Compound & Symmetry & Method & Result \\
\hline
Cr1 La1 Se4 Tl2 & P2/m, no. 10 & ML-r²SCAN+rVV10 & effective hole mass 0.4 mₑ \\
Na1 O19 Pb1 Sr10 Ta3 & P$\bar{1}$, no. 2 & ML-r²SCAN & mean κ$_{lat}$ at room temperature with no phonon–isotope scattering (r2SCAN phonon BTE) 1.7 W m⁻¹ K⁻¹ \\